Approximate values: calculated results with some random noise added.

We consider the GaAs/AlSb$_{0.3125}$P$_{0.6875}$ heterojunction on GaAs(110), for which the approximate HSE06 with spin–orbit coupling VBO (GaAs relative to AlP$_{0.6875}$Sb$_{0.3125}$) is about 0.14 eV.
For the VBO (Al$_{0.6875}$Ga$_{0.3125}$N relative to AlN) of the Ga$_{0.3125}$Al$_{0.6875}$N/AlN heterojunction on AlN(10−10) (remark: this method failed a lab check: barrier for holes), approximate HSE06 with spin–orbit coupling yields 0.5 eV.
Within the approximate HSE06 with spin–orbit coupling approximation, the VBO (In$_{0.0625}$Ga$_{0.9375}$N relative to In$_{0.1875}$Al$_{0.8125}$N) for In0.0625Ga0.9375N/In0.1875Al0.8125N on ZnO(0001) (remark: this method failed a lab check: barrier for holes) takes the value 0.40 eV.
Going by approximate HSE06 with spin–orbit coupling, the VBO (AlAs relative to Al$_{0.375}$Ga$_{0.625}$As$_{0.1875}$P$_{0.8125}$) for the AlAs/Al$_{0.375}$Ga$_{0.625}$As$_{0.1875}$P$_{0.8125}$ heterojunction on GaAs(001) should be about -0.10 eV.
The predicted VBO (GaAs$_{0.4375}$Sb$_{0.5625}$ relative to In$_{0.0625}$Ga$_{0.9375}$As$_{0.6875}$Sb$_{0.3125}$) for the GaSb$_{0.5625}$As$_{0.4375}$/In$_{0.0625}$Ga$_{0.9375}$As$_{0.6875}$Sb$_{0.3125}$ heterojunction on InP(110), using approximate HSE06 with spin–orbit coupling, is about 0.08 eV.
The approximate HSE06 with spin–orbit coupling value of the VBO (InP relative to In$_{0.875}$Al$_{0.125}$As) for InP/In0.875Al0.125As on InP(001) is -0.37 eV.
Method: approximate HSE06 with spin–orbit coupling; property: VBO (Al$_{0.875}$Ga$_{0.125}$As relative to Al$_{0.125}$Ga$_{0.875}$As$_{0.9375}$P$_{0.0625}$); structure: the Ga$_{0.125}$Al$_{0.875}$As/Al$_{0.125}$Ga$_{0.875}$As$_{0.9375}$P$_{0.0625}$ heterojunction on GaAs(001); value: about -0.35 eV.
The value we adopt for the approximate dielectric-dependent hybrid with spin–orbit coupling VBO (K$_{0.5}$Ag$_{0.5}$NbO$_{3}$ relative to LaAl$_{0.75}$In$_{0.25}$O$_{3}$) of the Ag$_{0.5}$K$_{0.5}$NbO$_{3}$/LaIn$_{0.25}$Al$_{0.75}$O$_{3}$ heterojunction on K$_{0.5}$Ag$_{0.5}$NbO$_{3}$(001) is 0.67 eV.
We report the approximate HSE06 with spin–orbit coupling VBO (Al$_{0.9375}$Ga$_{0.0625}$P relative to GaAs$_{0.0625}$P$_{0.9375}$) for Al0.9375Ga0.0625P/GaAs0.0625P0.9375 on GaAs0.0625P0.9375(001) as -0.66 eV.
Question: For KNbO3/SrSnO3 on SrSnO3(001), what is the VBO (KNbO$_{3}$ relative to SrSnO$_{3}$) in approximate dielectric-dependent hybrid with spin–orbit coupling? Answer: 0.8 eV.
With the approximate HSE06 with spin–orbit coupling functional, the VBO (In$_{0.375}$Al$_{0.375}$Ga$_{0.25}$P relative to In$_{0.25}$Ga$_{0.75}$As$_{0.1875}$P$_{0.8125}$) for the In$_{0.375}$Al$_{0.375}$Ga$_{0.25}$P/In$_{0.25}$Ga$_{0.75}$As$_{0.1875}$P$_{0.8125}$ heterojunction on GaAs(001) works out to -0.57 eV.
[approximate HSE06 with spin–orbit coupling] The VBO (In$_{0.375}$Ga$_{0.625}$As$_{0.625}$P$_{0.375}$ relative to GaAs) for the In$_{0.375}$Ga$_{0.625}$As$_{0.625}$P$_{0.375}$/GaAs heterojunction on GaAs(001) is about -0.30 eV.
The approximate HSE06 with spin–orbit coupling data give the VBO (AlSb relative to CdS$_{0.6875}$Se$_{0.125}$Te$_{0.1875}$) for the AlSb/CdS$_{0.6875}$Se$_{0.125}$Te$_{0.1875}$ heterojunction on GaSb(110) as about 1.23 eV.
